Estimates for ideal, clean interfaces

We ran surrogate r2SCAN+rVV10 on Sr(111) on YAlO3(100) (orthorhombic perovskite structure) (remark: this method failed a lab check: a work of adhesion's change between two substrates) and found that its work of separation (WoS) is 1.06 J/m2.
When I4/mmm TaNi2(001) on Fm-3m LiF(100) is calculated with surrogate r2SCAN+rVV10 (remark: this method failed a lab check: work of separation), the work of interfacial separation is 0.48 J/m2.
When Amm2 BaTiO3(010) on P63/m Si3N4(10-10) is calculated with surrogate r2SCAN+rVV10, the work of interfacial separation is 1.72 J/m2.
When Cmce Ga(001) on R-3m KYS2(10-14) is calculated with surrogate r2SCAN+rVV10 (remark: this method failed a lab check: work of separation), the work of interfacial separation is 0.58 J/m2.
When Pt(001) on TaN-ended Ta2N(−12−11) (ε-Fe2N structure) is calculated with surrogate r2SCAN+rVV10 (remark: this method has passed no lab check, and failed one on pairs that react), the work of separation (WoS) is 5.37 J/m2.
We ran surrogate r2SCAN+rVV10 on the hexagonal MnTe(10-10)/tetragonal Pr2O2Te(101) interface and found that its work of interfacial separation is 0.41 J/m2.
We ran surrogate r2SCAN+rVV10 on the rhombohedral B(01-12)/rhombohedral Ga7Te10(01-12) interface and found that its work of interfacial separation is 1.67 J/m2.
When Fm-3m ScB12(110) on F-43m InSb(110) is calculated with surrogate r2SCAN+rVV10 (remark: this method failed a lab check: work of separation), the work of interfacial separation is 1.58 J/m2.
We ran surrogate r2SCAN+rVV10 on HfO2(101) (tetragonal zirconia structure) covered by Al3Sc(111) (remark: this method failed a lab check: a work of adhesion's change between two substrates) and found that its work of separation (WoS) is 1.3 J/m2.
When Cmc21 Mg2PN3(100) on P21/c Pb2O3(10-2) is calculated with surrogate r2SCAN+rVV10, the work of interfacial separation is 1.43 J/m2.
We ran surrogate r2SCAN+rVV10 on the rock-salt MgO(100)/rhombohedral RbHoSe2(0001) interface and found that its work of interfacial separation is 0.17 J/m2.
We ran surrogate r2SCAN+rVV10 on the tetragonal NbAs(001)/orthorhombic Zr3AlN(001) interface and found that its work of interfacial separation is 3.68 J/m2.
When the L12 ThRh3(110)/rock-salt KH(110) interface is calculated with surrogate r2SCAN+rVV10 (remark: this method failed a lab check: work of separation), the work of interfacial separation is 1.66 J/m2.
When Pnma CaSnO3(001) on P-4m2 Si3Ge(112) [diamond structure (110)] is calculated with surrogate r2SCAN+rVV10, the work of interfacial separation is 2.55 J/m2.
We ran surrogate r2SCAN+rVV10 on the CrB-type TaB(111)/hexagonal Ho(0001) interface and found that its work of interfacial separation is 3.55 J/m2.
We ran surrogate r2SCAN+rVV10 on the monoclinic HfTe3(001)/cubic GaAs(110) interface (remark: this method failed a lab check: work of separation) and found that its work of interfacial separation is 0.4 J/m2.